Estimates, from a fitted model

For each compound: ML-estimated band gap [eV]; ML-estimated H_V [GPa]
Zr0.3Ti0.7S3 (P21/m), 1.2 3.04
CsPbBr0.52Cl2.48, 2.8 0.458
BaNa2SiS4, 4.2 2.02
Si0.95Sn0.05Te2 (P42/mnm), 1.3 1.59
AlNa3B2O6 (P-1), 5.2 4.54
Zn4Ta2S9, 2.0 2.81
ZnW0.7Mo0.3O4, 3.3 5.9
Ga8B2W3O24, 4.1 8.4
Ba2HfSnBi2S9, 1.5 1.78
InAlCdHg4Te8, 0.9 1.03
SnP0.6As1.4S6, 2.2 0.97
Hf2SeN2, 2.7 9.8
Cd3As1.4P0.6, 0.18 1.80
Cr2.04Se2.85O0.15 (R-3), 0.78 4.51
Ce3K3Li2O16V2, 2.6 4.49
Ba0.17Ca1.83ZnWO6, 3.6 7.7
BaSnGeO5, 4.0 5.7
Sr0.97Mn0.03Nb2O6, 3.2 5.9
Li3S, 3.6 1.33
Pb0.96Sn0.04Te, 0.26 0.371
Tl2AlTe4In, 1.0 1.03
GaAs0.9Bi0.1, 0.8 5.7
OsP1.8Bi0.2, 0.79 13.7
CuSnYS3, 1.6 2.08
HgSnSrSe4, 2.1 1.58
K2ZrSiAg10S10, 2.0 1.18
TlSc2Cl3Br6, 3.1 0.90
Tb0.95Y0.05MnSbO, 0.69 3.95
HfMgN2, 2.6 18.7
Ba3SiBi2Se8, 1.2 1.59
Cs0.1Rb1.9ReH9, 5.4 1.05
Ir2CoO4, 2.0 9.7